Estimates, from a fitted model

Columns: ML-estimated electron affinity [eV]; ML-estimated optical dielectric constant; ML-estimated relative permittivity
Al0.4Au0.6N, 4.5, 10.9, 13.7
La3Cu0.738Ag0.082SnS7, 3.3, 6.0, 15.4
Na6Al2Co3P7, 2.3, 8.4, 14.4
Na3InBSbP2, 2.7, 7.3, 13.2
Ba3Ca3Eu4Cu6Se18, 3.9, 8.9, 15.1